However they are worded, all statements below give machine-learned estimates of the named method's results, not calculations or measurements. Some random noise has been added.

Note on Cu on Ge's site next to interstitial Ti in diamond-cubic Ge (Fd-3m): E_bind (energy released on pairing) for neutral pair from neutral constituents with ML-HSE06 is 2.0 eV.
Estimated bulk-to-interface transfer energy (dopant energy at the best interface site minus that in the semiconductor) for the PdH/Ge(110) heterointerface hosting B occupying one Ge site (remark: an idealized interface) (ML-r2SCAN): -0.1 eV.
Evaluating the relaxed separation work for Pt(001) on Li-terminated γ-LiAlO2-type LiAlO2(101) with S at a coverage of 0.19 ML between them (remark: not checked against measurements) with ML-r2SCAN gives 0.3 J m-2.
For the Hf_i–Pd_i complex in fluorite CaF2, we find the ML-HSE06 binding energy (positive if they attract) (between neutral defects) to be about 2.28 eV.
With exchange and correlation described by ML-r2SCAN, the interfacial work of separation (both surfaces relaxed, impurity retained by the one that binds it more strongly) for a film of Ta(110) on Ti-terminated 211 MAX-type Ti2AlN(0001) with a sheet density of 1.3e15 Mn atoms per cm² at the interface (remark: not checked against measurements) is 5.2 J m-2.
Modelling the B_Si substitutional defect in the interfacial region of RhGe/Si(001) (remark: an idealized interface) with ML-r2SCAN, one finds that the segregation energy (dopant energy at the best interface site minus that inside the semiconductor) is -0.3 eV.
With ML-r2SCAN, the bulk-to-interface segregation energy for RhSn2 on Si(001) with substitutional Ge at the interface (remark: an idealized interface) is -0.1 eV.
For the Bi_Ge substitutional defect in the interfacial region of RhSi/Ge(110) (remark: an idealized interface), we find the ML-r2SCAN segregation energy to be -1.29 eV.
The stepwise interstitial binding energy for a complex of one vacancy and four S on adjoining lattice sites in α-Ge with the Pt interstitial attached (remark: all defects neutral), according to ML-HSE06, is about 2.0 eV.
Checked the ML-HSE06 binding energy for neutral defects (isolated defects minus complex) for a vacancy of In next to Si on In's site in bixbyite In2O3 (Ia-3) and got 2.69 eV.
Turning to Ta-terminated ε-Fe2N-type Ta2N(10-11) coated with Au(111), with 9.9 Si atoms per square nanometre at the boundary (remark: not checked against measurements), the ML-r2SCAN work of adhesion (energy per area to part the interface into relaxed surfaces, leaving the impurity where the energy is lower) amounts to 1.6 J m-2.
Evaluating the binding energy (neutral pair from neutral constituents, isolated defects minus complex) for a substitutional Li impurity neighboring a Nb interstitial defect in diamond cubic elemental silicon (Fd-3m) with ML-HSE06 gives 3.0 eV.
At the ML-r2SCAN level, the relaxed work of separation (cost per unit area of detaching the film, with the impurity on the more favourable face) for Mg(0001) on Ti-terminated 211 MAX-type Ti2AlN(0001) with 3/4 ML of Cl where the two meet (remark: not checked against measurements) is about 0.1 J m-2.
Estimated interfacial dopant segregation energy for the Cu_i defect at the junction of Ta5Si3 and Si(111) (remark: an idealized interface) (ML-r2SCAN): about -1.6 eV.
